ML estimates.

Calculations on the hexagonal ScAl3C3(0001)/4H SiC(10-10) interface with ML-r2SCAN+rVV10 yield a shortest interfacial contact distance of 1.9 Å.
With ML-r2SCAN+rVV10, we obtain for O2Bi4Sb (No. 139) an interband imaginary permittivity ε″ at 1.25 eV of 21.
Calculations on C8Sn (No. 139) with ML-PBEsol yield a magnetic moment per atom of 0.00 μ_B/atom.
Calculations on Rb3Sc(SH)6 (No. 167) with ML-r²SCAN yield a cohesive energy of 3.3 eV/atom.
Calculations on Sc3FeMnS7 (No. 173) with ML-r2SCAN shifted to the HSE06 gap yield an Abbe number of 7.
With ML-r2SCAN+rVV10 shifted to the HSE06 gap, we obtain for CuPt3CrS5 (No. 2) a 589 nm refractive index of 4.1.
With ML-r²SCAN, we obtain for CuNb3O8 (No. 1) a cohesive energy of 6.4 eV/atom.
Calculations on Zr4SnC2As (No. 187) with ML-r²SCAN (remark: probably metallic, and in good metals electrons carry most of the heat) yield a κ_min of 1.1 W/mK.
With ML-r²SCAN, we obtain for a neutral vacancy on the Ti sublattice in YTi (No. 129) a change in net magnetic moment per vacancy of 1.19 Bohr magnetons.
With ML-HSE06, we obtain for TlKHfS3 (C2/c) a predicted Eg^dir of 2.8 eV.
Calculations on LaRh2Ag (No. 139) with ML-r²SCAN yield a reflectivity (550 nm) of 50 %.
With ML-r²SCAN, we obtain for Zr3TiO8 (I-42m) a Fröhlich polaron constant α of conduction electrons of 4.